Machine-learning estimates, not calculations

At the estimated r²SCAN+rVV10 level, a Zr9S2(001)/BaTe(100) stack (remark: this method failed a lab check: work of separation) shows a work of separation of 1.16 J/m².
According to estimated r²SCAN+rVV10, a ZrSi2(021)/MnAs(10-10) stack has a work of separation of 1.82 J/m².
According to estimated r²SCAN+rVV10, I-42d ZnSiAs2(101) on Pm-3m BaSnO3(110) has a work of separation of 0.88 J/m².
At the estimated r²SCAN+rVV10 level, a MoSi2(001)/TiGa3(001) stack shows a work of separation of 3.15 J/m².
According to estimated r²SCAN+rVV10, a Na(110)/polar orthorhombic ZrO2(110) stack (remark: this method failed a lab check: work of separation) has a work of separation of 0.9 J/m².
At the estimated r²SCAN+rVV10 level, Pm-3m MgAu(110) on Pnma LaScO3(100) (remark: this method failed a lab check: work of separation) shows a work of separation of 1.28 J/m².
At the estimated r²SCAN+rVV10 level, a Tc(0001)/Ca3V2O8(100) stack (remark: this method failed a lab check: work of separation) shows a work of separation of 1.18 J/m².
At the estimated r²SCAN+rVV10 level, a Ti2GaC(0001)/MgBe2N2(0001) stack (remark: this method failed a lab check: work of separation) shows a work of separation of 3.37 J/m².
At the estimated r²SCAN+rVV10 level, P-3m1 TiSe2(0001) on P42/ncm AuI(001) (remark: this method failed a lab check: work of separation) shows a work of separation of 0.25 J/m².
At the estimated r²SCAN+rVV10 level, an YMg(110)/NaCl(100) stack (remark: this method failed a lab check: work of separation) shows a work of separation of 0.26 J/m².
According to estimated r²SCAN+rVV10, P-3m1 TiTe2(0001) on R-3m RbTmO2(10-14) (remark: this method failed a lab check: work of separation) has a work of separation of 0.39 J/m².
At the estimated r²SCAN+rVV10 level, an Au(110)/Ni2Si(001) stack shows a work of separation of 2.93 J/m².